Estimated by a model fitted to DFT

1. RbN3(100) with a CaZn2As2(0001) overlayer: ML-predicted r2SCAN+rVV10 work of separation W_sep 0.5 J m⁻²
2. Sn(101) with a RuO2(100) overlayer: ML-predicted r2SCAN+rVV10 work of separation W_sep 1.69 J m⁻²
3. NiO(100) with a ZrGe(001) overlayer: ML-predicted r2SCAN+rVV10 (remark: this method failed a lab check: work of separation) work of separation W_sep 1.24 J m⁻²
4. LiCoO2(10-14) with a BiTaO4(010) overlayer: ML-predicted r2SCAN+rVV10 work of separation W_sep 0.47 J m⁻²
5. Cr5B3(112) with an IrGe4(10-10) overlayer: ML-predicted r2SCAN+rVV10 work of separation W_sep 4.06 J m⁻²
6. ScAl3(110) with a BaNbO3(111) overlayer: ML-predicted r2SCAN+rVV10 work of separation W_sep 2.2 J m⁻²
7. Pm-3m Cu3Au(111) on P63/mmc Tb(0001): ML-predicted r2SCAN+rVV10 work of separation W_sep 2.98 J m⁻²
8. RbTbSe2(0001) with a hexagonal MoS2(0001) overlayer: ML-predicted r2SCAN+rVV10 work of separation W_sep 0.29 J m⁻²